Estimates for ideal, clean interfaces

According to ML-r²SCAN+rVV10, P6/mmm YCo5(0001) on Imm2 Cu2SnTe3(121) has a separation work of 2.03 J m⁻².

According to ML-r²SCAN+rVV10, tetragonal hafnium oxide (001) on top of sulvanite-type copper tantalum telluride (110) has a separation work of 0.49 J m⁻².

According to ML-r²SCAN+rVV10, tetragonal tungsten monoboride (112) on top of cubic sodium chloride (100) (remark: this method failed a lab check: work of separation) has a separation work of 0.48 J m⁻².

At the ML-r²SCAN+rVV10 level, cubic LaMg(100) on top of hexagonal LaZn₅(10-10) shows a separation work of 2.32 J m⁻².